1. amorphous Al63C37 oxide: ML-r2SCAN+rVV10 (remark: a learned potential made the glass) density 3.0 g/cm³
2. V3Mo(PSe4)6 (P1, triclinic): ML-DFT-HSE06 estimated band gap 0.8 eV
3. Nb2GaAl (Fm-3m), (110) surface: ML-DFT-r2SCAN surface energy 1.6 J/m²
4. Mg2Sn2P3As (C2), (001) surface, from the bulk band edges: ML-r2SCAN+rVV10 ionization potential 4.8 eV
5. Fm-3m YB12(110) on P21/m ZrS3(001): ML-r2SCAN+rVV10 with HSE06 band edges (remark: this method failed a lab check) electron barrier 0.2 eV
6. orthorhombic ZnGeN2(010) covered by cubic LiBr(110): ML-r2SCAN+rVV10 (remark: this method failed a lab check) work of separation 0.8 J/m²
7. amorphous Ta79Zr21 oxide: ML-r2SCAN+rVV10 (remark: a learned potential made the glass) density 7.2 g/cm³
8. Mg3ZnIn8S16 (Pm, monoclinic): ML-DFT-r2SCAN shear modulus 29 GPa
9. CdZnSbAs (P212121, orthorhombic): ML-HSEsol (remark: without LO-TO splitting) top optical phonon 225 cm⁻¹
10. stack with a mixed oxide of germanium (75%) and europium (25%) between amorphous SiO2 and amorphous HfO2: ML-DFT-r2SCAN (remark: a learned potential made the glass; this method failed a lab check; the HfO2 is largely crystalline) threshold shift -0.18 V
11. amorphous B45Si45Ge8Fe2 oxide: ML-r2SCAN+rVV10 (remark: a learned potential made the glass) formation energy -2.7 eV/atom
12. spinel magnesium scandium sulfide, chlorine substituting for sulfur: ML-DFT-HSE06 (remark: further charges may be stable) transition level above valence band (+1/0) 2.6 eV
13. Zr2Cr2AsP (I-4, tetragonal): ML-DFT-HSE06 estimated band gap 0.0 eV
14. Ba4Hf3O10 (I4/mmm, tetragonal), aluminum substituting for hafnium: ML-DFT-HSE06 (remark: further charges may be stable) transition level above valence band (0/-1) 0.8 eV
15. junction between ZnO and Ga0.8125Al0.1875N (substrate: GaN(0001)): ML-HSE06+SOC (remark: this method failed a lab check) electron barrier from the first layer into the second 0.6 eV
16. amorphous Si55B33Na12 oxide: ML-DFT-r2SCAN (remark: a learned potential made the glass) static dielectric constant 4.3
17. Mn4CuZnN2 (Amm2): ML-DFT-r2SCAN shear modulus 76 GPa
18. Re2SnGe (P21/m, monoclinic): ML-DFT-r2SCAN energy of formation 0.2 eV per atom
19. amorphous Si46Ge12Se42: ML-r2SCAN with HSE06's shift (remark: a learned potential made the glass; this method failed a lab check) estimated Tauc gap 1.5 eV
20. N16H15 (P-1): ML-r2SCAN+rVV10 mean electron mass 15 electron masses
21. CoAl(110) on Li2O(111) (antifluorite structure): ML-r2SCAN+rVV10 with HSE06 band edges electron barrier 5.3 eV
22. CaMg6Ga2 (R-3m, rhombohedral), magnesium–gallium anti-site defect pair, charge: 0: ML-DFT-r2SCAN energy to exchange two nearby atoms 0.6 eV
23. zirconium(IV) oxide (Pbca, orthorhombic), scandium substituting for zirconium: ML-r2SCAN with HSE06 band edges (remark: further charges may be stable) transition level above valence band (0/-1) 0.9 eV
24. NbRh/ZnTe(110) Schottky junction: ML-r2SCAN with HSE06 band edges (remark: this method failed a lab check) electron barrier 1.0 eV